Rough figures, taken from calculations and perturbed at random.

For reference, the approximate r2SCAN lowest energy found relative to the nearest-neighbour configuration for defects 4.03 Å apart in charge state +2 for a nearest-neighbor N_O–W_In pair in bixbyite diindium trioxide is 0.87 eV.
System: Ga_Ge or Ga_Si at the interface between Si and the Si0.75Ge0.25(001) substrate (impurity sheet density 1.66×10¹⁴ cm⁻²) (remark: the alloy is an ordered stand-in); functional: approximate r2SCAN; dopant energy in bulk Si relative to bulk Si0.75Ge0.25: 0.20 eV.
If approximate r²SCAN (VASP, relaxed) is used for Se for Si in plane 2 (site 1, with 4 Si as neighbours) at a contact of amorphous Ti0.50Si0.50 on Si, sample 14, the resulting E_seg relative to the bulk is -1.29 eV.
The short answer is that the approximate r²SCAN+rVV10 with HSE06 band edges valence band offset of ZnGa2O4 with respect to CdSnAs2 for Fd-3m ZnGa2O4(100) on I-42d CdSnAs2(100) is about -3.22 eV.
The E_bind ((P_Si-Si_Hf)′ formed from P_Si• + Si_Hf′′, positive if bound) obtained with approximate PBE0 for a nearest-neighbor P_Si–Si_Hf pair in hafnium(IV) silicate (I4_1/amd) is 1.0 eV.
Result for Nb3Ga2 on ZnO(000-1) (remark: this method failed its lab check), approximate r²SCAN with HSE06 band edges level, φBp: 2.2 eV.
This section concerns Te in place of Ge or Si at the interface of Si0.75Ge0.25 on Si(001) (1.69×10¹⁴ per cm²) (remark: the alloy is an ordered stand-in), whose site energy inside Si0.75Ge0.25 with respect to that inside Si in approximate r2SCAN is -0.03 eV.
This section concerns Se in Rh at 900 K, whose E_seg at the most stable site in approximate r2SCAN is -1.66 eV.
The (+/0) charge transition level above the VBM obtained with approximate HSE06 for a nearest-neighbor Pt_Si–C_i pair in elemental silicon-I (remark: Pt_Si–C_i(0) can rearrange into a lower defect; the host may rearrange around Pt_Si–C_i(0); Pt_Si–C_i can rearrange into a lower defect) is 0.50 eV.
The approximate r2SCAN prediction for the migration barrier in all three dimensions of lanthanum interstitial migration in wurtzite zinc monoxide (P6_3mc, q = +3) (remark: In r2SCAN a form with the displaced host atom further from the guest, or the host further rearranged, lies up to 0.5 eV below the lowest compact form) is 1.39 eV.
We report the approximate r²SCAN+rVV10 with HSE06 band edges valence band offset of BaWO4 with respect to LaYO3 for the BaWO4(001)/LaYO3(100) heterointerface as about -1.67 eV.
Approximate HSE06 puts the E_bind ((C_O-Zn_Al)••••• formed from C_O•••••• + Zn_Al′, positive if bound) for C on O's site next to Zn on Al's site in alpha-Al2O3 (R-3c) (remark: C_O–Zn_Al(+5) may not be converged; the host may rearrange around C_O–Zn_Al(+5); C_O(+6) may not be converged) at about 3.4 eV.
The approximate r2SCAN functional places the work of adhesion Wad for rigid separation for crystalline ZrN on a-Al2O3, with 2 interfacial O atoms per nm² (remark: a learned potential made the glass) at about 3.75 J/m².
